Approximate values: calculated results with some random noise added.

The approximate DFT-HSE06 functional places the pairing energy (neutral pair from neutral constituents, positive = bound) for the (V(Ti)–Nb(Ti)) defect complex in anatase titanium(IV) oxide (I41/amd) (remark: the host may rearrange around Nb_Ti–v_Ti(0); the host may rearrange around v_Ti(0)) at 2.14 eV.
Turning to Fe substituting for Al, Ga or In at the In0.5Al0.5P/In0.5Ga0.5P(001) interface (1.55×10¹⁴ per cm²), the approximate DFT-r2SCAN impurity segregation energy (interface minus bulk In0.5Al0.5P) amounts to -0.07 eV.
Note that the approximate r2SCAN+rVV10 work of separation for Rh(111)/diamond-type C(111) (remark: this method failed its lab check) is 2.51 J/m^2.
The entry for F as an interstitial at the interface of GaP on Si(001) (1.69×10¹⁴ per cm²) records the approximate DFT-HSE06 impurity segregation energy (interface minus bulk GaP) as about -0.7 eV.
For reference, the approximate DFT-HSE06 metastable (5-/6-) charge transition level below the CBM for the (B(Be)–B(Be)) defect complex in wurtzite beryllium monoxide (P63mc) (remark: B_Be–B_Be(-6) has rearranged away from the named sites; some electrons of B_Be–B_Be(-6) may be the host's own; B_Be–B_Be(-6) may not be converged) is about 1.69 eV.
The approximate HSE06 + SOC segregation energy E_seg from the bulk for P_Si in the film at the a-Ni0.50Si0.50/Si interface (sample 2, site 1, neighbors: 3 Ni, 4 Si) is about -0.4 eV.
The approximate DFT-HSE06 value of the pairing energy (neutral pair from neutral constituents, positive = bound) for the (Zn(In)–Cd(In)) defect complex in cubic indium monophosphide (F-43m) (remark: the host may rearrange around Cd_In–Zn_In(0)) is about 0.06 eV.
For the interface of In0.5625Ga0.4375As0.125P0.875 with GaAs (substrate: GaAs(001)), approximate HSE06 + SOC gives the band offset VBM(In0.5625Ga0.4375As0.125P0.875) − VBM(GaAs) as about -0.38 eV.
According to approximate HSE06 + SOC, the band offset CBM(AlAs0.875P0.125) − CBM(In0.5625Al0.4375P) for the interface of InxAl1−xP (x = 0.5625) with AlAs1−xPx (x = 0.125) (substrate: In0.5625Al0.4375P(001)) equals -0.29 eV.
The approximate DFT-r2SCAN functional places the activation barrier for 3D migration (upper bound) for migration of the In interstitial in wurtzite zinc monoxide (3+ charge state) (remark: r2SCAN's barrier changed by +0.34 eV from the smaller supercell to the larger, so it may not be converged in the cell's size) at 1.76 eV.
Using approximate DFT-r2SCAN, we find that the average segregation energy per defect for a Σ = 11 (113) CSL boundary in rhodium with one H atom in each of voids 1 and 2 is about -0.31 eV.
According to approximate r2SCAN (Ansatz, on a learned potential's structure, mesh ang: 24), the average segregation energy per defect for a Σ5(310) Mo GB with O_Mo at the compressed site equals about -1.88 eV.
Approximate LDA (Quantum ESPRESSO, on a learned potential's structure) predicts the average segregation energy per defect for the Ir Σ5(310) GB with B_i (site 1) + C_i (site 2) to be about -1.65 eV.
System: Mo Σ3(112) with substitutional O at one expanded GB site in a cell of 2 times the boundary area; functional: approximate LDA (VASP, on a learned potential's structure, mesh ang: 40); average segregation energy per defect: about -0.05 eV.
Our approximate DFT-HSE06 estimate of the ΔEm for 3D migration for migration of the H interstitial in zinc-blende cadmium(II) telluride (1- charge state) is 0.8 eV.
Turning to Be in place of Al or Ga at the interface of AlAs on GaAs(001) (1.56×10¹⁴ per cm²), the approximate DFT-HSE06 impurity segregation energy (interface minus bulk GaAs) amounts to 0.00 eV.
Here the maximum E_saddle among steps that move the dopant for the C–vacancy pair moving on the O sublattice in anatase titanium(IV) oxide (neutral charge state) is given by approximate DFT-HSE06 as about 1.06 eV.
[approximate r2SCAN+rVV10 with HSE06 band edges] The n-type SBH for Sb(0001)/baddeleyite-type HfO2(−111) is 1.9 eV.
